Estimates, from a fitted model

Columns: ML-estimated thermal conductivity [W/(m K)]; ML-estimated highest zone-centre phonon frequency [cm⁻¹]
NbSiSe (P4/nmm), 13.7 407
KGaS2, 2.77 394
Ga2Hg2O5, 3.23 769
EuSm2Te4, 0.94 158
SiTl8S6, 0.459 455
Sc1.8Se1.2As2, 6.0 268
Cs3La3Ti6Mo2O24, 1.12 935
RbGaRh4O8 (F-43m), 5.3 679
Cu0.45Ag0.2Na0.3InTe2, 0.83 201
CeGeO4, 8.0 760
Ca0.94Ba0.06O (Fm-3m), 9.5 393
Y0.98Sc0.02VO4, 9.2 890
Fe2O7, 4.66 1050
Nb3.89Ge0.11, 29.9 228
Rb3Tl2BiO4, 0.76 532
Sr4Se5Cd (I-4), 1.37 173
Zn0.25In0.75Bi, 6.3 138
CaGe0.58Si0.42O3, 3.11 963
Cs2In8S13, 1.17 368
Sm2Hf2O7, 1.96 768
Sb2SeNF11, 0.89 1098
Hg0.14Zn0.86S, 2.44 352
BaHoCd2Sb3, 0.98 172
K2BaSnS3.2O0.8, 0.88 559
OsPbO3 (C2/c), 3.46 612
Sn0.8Mn0.2F2, 1.03 492
CaAg6O4, 1.12 535
ReP0.98Sb0.02, 17.8 465
Nd0.97Sm0.03Sb, 8.5 148
Na2Hf2Ti3GeO13, 1.87 896
ZrFe0.05Cu0.95, 14.7 209
Mg3Ga2Si3O12 (Ia-3d), 4.08 1025